Estimates, from a fitted model

For each compound: ML-estimated melting point [K]; ML-estimated enthalpy of formation ΔH_f [eV/atom]; ML-estimated shear modulus G [GPa]; ML-estimated highest phonon frequency [cm⁻¹]; ML-estimated linear thermal expansion coefficient [×10⁻⁶ K⁻¹]
Mn2Ru7 2000 -0.02 149 242 8.9
ZrCsSeN 1500 -1.50 23.4 691 14.9
SbSe2 (Fd-3m, no. 227) 830 -0.21 14.4 253 17.6
GdBi3As4 880 -0.37 24.3 203 14.8
YbMn2 intermetallic 1300 -0.10 40.6 236 18.2
K6NiIr3Cl18Br2 650 -1.32 7.0 358 33.5
Ta3.95Sb0.05 3200 -0.04 69 174 6.6
CdBa2Se2S 1500 -1.85 22.0 253 14.1
Na2V2NiO7 (sodium vanadium nickel oxide) 1200 -2.20 31.7 932 14.8
RbHg2Cl5 (rubidium mercury chloride) 560 -1.15 7.0 343 35.1
erbium disilicide (ErSi2) 1700 -0.56 41.6 406 13.2
I2O7 460 -0.14 23.7 910 28.8
Eu3Ni2 890 -0.19 14.5 159 23.3
RbMgBr3 (rubidium magnesium bromide) 820 -1.96 9.5 279 33.6
AgGaTiS4 (silver gallium titanium sulfide) 1100 -0.97 22.0 411 12.2
SnB2F8 440 -2.80 12.0 1019 22.9
TiCuN2 (titanium copper nitride) 1700 -0.79 72 714 7.8
Nb11Cd6In21 intermetallic 1300 -0.09 58 233 12.0
Mn3O 1600 -0.83 69 436 15.9
Sr3Ir2 intermetallic 1200 -0.15 18.2 182 16.7
NiRu2 intermetallic 1900 0.06 134 259 8.5
Zr3Ni2 1400 -0.40 34.3 240 11.6
BaGd2ZnS5 (barium gadolinium zinc sulfide) 1700 -2.10 34.8 365 14.6
Ce2Li3Ge5 (cerium lithium germanide) (Ibam, no. 72) 1200 -0.63 38.1 375 16.9
Ti5As4 2000 -0.99 72 345 11.8
Tl3CeCl6 (thallium cerium chloride) 810 -1.74 9.0 234 25.5
Zn0.8Fe0.2 940 -0.04 47.3 254 19.4
NdAsIr 2000 -1.06 43.5 236 9.6
cesium hexabromobismuthate(III) (Cs3BiBr6) 870 -1.55 5.7 160 35.9
Lu1.85Y0.15Mn2O7 (lutetium yttrium manganese oxide) 2000 -2.88 106 725 8.4
Nb5In3 intermetallic 1700 -0.07 60 265 9.5
Mg3Pt3Ti 1500 -0.78 53 332 12.8